Estimated by a model fitted to DFT

compound & symmetry & case & method & remark & result \\
\hline
MgO & Fm-3m & B on Mg's site next to Lu on Mg's site & ML-hybrid DFT (HSE06) & shallow levels aren't counted & ε(2+/+) − E$_{v}$ 5.26 eV \\
romarchite (stannous oxide) & - & Ti$_\text{Sn}$-As$_\text{O}$ associate & ML-predicted hybrid DFT (HSE06) & - & E$_{b}$ for E$_{F}$ = E$_{v}$ + E$_{g}$/2 (positive = bound) 0.09 eV \\
hexagonal lanthana & P$\bar{3}$m1 & diffusion of the Si$_\text{O}$-V$_\text{O}$ complex, neutral & ML-predicted DFT (r2SCAN) & - & migration barrier 2.14 eV \\
monoclinic hafnia & P2$_{1}$/c & Re$_\text{Hf}$-Lu$_\text{Hf}$ associate & estimated hybrid DFT (HSE06) & shallow levels aren't counted & E$_{c}$ − ε(-/2-) 0.63 eV \\
cubic diamond (carbon) & - & Be$_\text{i}$-P$_\text{C}$ associate & ML-hybrid DFT (HSE06) & - & E$_{b}$ for p-type limit, E$_{F}$ = E$_{v}$ (positive = bound) -1.29 eV \\
C-type scandia & - & Se$_\text{O}$-Cl$_\text{O}$ associate & ML-estimated hybrid DFT (HSE06) & shallow levels aren't counted & ε(3+/+) − E$_{v}$ 1.57 eV \\
diamond cubic silicon & Fd$\bar{3}$m & Cu$_\text{i}$-Sb$_\text{Si}$ associate & ML-hybrid DFT (HSE06) & - & E$_{b}$ for neutral defects (positive = bound) 0.25 eV \\
bulk 2H-tungsten disulphide & P6$_{3}$/mmc & interstitial copper (Cu$_\text{i}$) diffusion, neutral & ML-DFT (r2SCAN) & - & migration barrier 0.79 eV \\
ceria (CeO2) & Fm-3m & Mg on Ce's site next to interstitial Fe & estimated hybrid DFT (HSE06) & shallow levels aren't counted & E$_{c}$ − ε(+/0) 1.57 eV \\
4H-SiC & P63mc & Al on Si's site next to Zn on C's site & estimated hybrid DFT (HSE06) & - & E$_{b}$ for E$_{F}$ = E$_{v}$ + E$_{g}$/2 (positive = bound) 0.05 eV \\
monoclinic zirconium dioxide & P2$_{1}$/c & interstitial zinc (Zn$_\text{i}$) diffusion, neutral & ML-predicted hybrid DFT (HSE06) & - & migration barrier 2.17 eV \\
beta-Ga2O3 & C2/m & Sb on Ga's site next to interstitial Li & ML-predicted hybrid DFT (HSE06) & - & E$_{b}$ for Fermi level at the host's own trapped hole's level (positive = bound) -0.68 eV \\
molybdenite (molybdenum disulphide) & P6$_{3}$/mmc & O$_\text{S}$-Ge$_\text{Mo}$ associate & ML-hybrid DFT (HSE06) & - & E$_{b}$ for (Ge$_\text{Mo}$–O$_\text{S}$)[0] formed from Ge$_\text{Mo}$[0] + O$_\text{S}$[0] (positive = bound) 0.12 eV \\
zinc-blende aluminum arsenide & - & Ni$_\text{i}$-B$_\text{Al}$ associate & estimated hybrid DFT (HSE06) & - & E$_{b}$ for n-type limit, E$_{F}$ = E$_{c}$ (positive = bound) 0.21 eV \\
boron nitride & F$\bar{4}$3m & Fe$_\text{B}$-Cd$_\text{B}$ associate & ML-hybrid DFT (HSE06) & - & E$_{b}$ for (Cd$_\text{B}$–Fe$_\text{B}$)[2-] formed from Cd$_\text{B}$[-] + Fe$_\text{B}$[-] (positive = bound) -0.49 eV \\
sapphire (aluminum oxide) & - & K$_\text{i}$-Ti$_\text{Al}$ associate & ML-hybrid DFT (HSE06) & - & E$_{b}$ for (Ti$_\text{Al}$–K$_\text{i}$)[+] formed from Ti$_\text{Al}$[0] + K$_\text{i}$[+] (positive = bound) 0.18 eV \\